| crystal | space group | theory | result |
|---|---|---|---|
| LaSi3C3N | Pm, no. 6 | ML-r2SCAN | strongest infrared line 762 cm-1 |
| Na2O | Pn-3m | ML-HSE06 | estimated band gap with spin-orbit coupling 3.2 eV |
| HoLuTcH6 | F-43m | ML-r2SCAN | Debye temperature 405 K |
| Y3Zr2 | R-3, no. 148 | ML-r2SCAN | resistivity times mean free path along worst axis 37 ×10⁻¹⁶ Ω m² |
| ZnSiF6 | R-3 | ML-r2SCAN | hole density of states mass 13 m_e |
| HfCo2Ge | P63/mmc, no. 194 | ML-r2SCAN | size of the spin polarisation at Fermi level 0 % |
| La3SrSi4 | Imm2, no. 44 | ML-r2SCAN | interband ε2 (5 eV) 8.2 |
| Fm-3m BaO(100) on Fm-3m SnTe(100) | - | ML-r²SCAN+rVV10 | interface dipole -2.3 eV |